Rough figures, taken from calculations and perturbed at random

approximate HSE06 hybrid DFT run on tetragonal ZrSiO4 [I41/amd], aluminum atom occupying a silicon lattice site paired with a vacant oxygen site finished: binding energy (positive if they attract) (Al_Si(-1) + v_O(0) → Al_Si–v_O(-1)) = -0.66 eV
approximate HSE06 hybrid DFT run on 4H-SiC [P63mc], oxygen atom occupying a carbon lattice site paired with a hydrogen interstitial finished: binding energy (positive if they attract) (O_C(+2) + H_i(-1) → O_C–H_i(+1)) = 1.84 eV
approximate HSE06 hybrid DFT run on B4 ZnO, nitrogen atom occupying an oxygen lattice site paired with a sodium atom occupying a zinc lattice site (remark: N_O–Na_Zn(+4) may not be converged; the host may rearrange around N_O(+3); a level of Na_Zn may be missing) finished: binding energy (positive if they attract) (N_O(+3) + Na_Zn(-1) + 2 h⁺ → N_O–Na_Zn(+4)) = 3.28 eV
approximate HSE06 hybrid DFT run on α-Al2O3, chlorine atom occupying an oxygen lattice site paired with a vacant aluminum site (remark: Cl_O–v_Al(+2) can rearrange into a lower defect; Cl_O–v_Al can rearrange into a lower defect; the host may rearrange around v_Al(+1); v_Al can rearrange into a lower defect) finished: binding energy (positive if they attract) (Cl_O(+1) + v_Al(+1) → Cl_O–v_Al(+2)) = 2.58 eV
approximate HSE06 hybrid DFT run on monoclinic ZrO2 [P21/c], carbon atom occupying an oxygen lattice site paired with an yttrium atom occupying a zirconium lattice site finished: binding energy (positive if they attract) (C_O(-2) + Y_Zr(-1) → C_O–Y_Zr(-3)) = -1.08 eV
approximate HSE06 hybrid DFT run on 2H-WS2 [P63/mmc], N on S's site next to Re on W's site (remark: the donor level of Re_W is probably too deep) finished: binding energy (positive if they attract) (Fermi level at the conduction band's bottom) = -0.02 eV
approximate HSE06 hybrid DFT run on β-Ga2O3 [C2/m], Ca on Ga's site next to Ti on Ga's site finished: binding energy (positive if they attract) (between neutral defects) = 3.22 eV
approximate HSE06 hybrid DFT run on rutile SnO2 [P42/mnm], vacancy of O next to a vacancy of Sn (remark: v_O–v_Sn can rearrange into a lower defect; v_Sn can rearrange into a lower defect) finished: binding energy (positive if they attract) (v_O(+1) + v_Sn(-3) → v_O–v_Sn(-2)) = 4.76 eV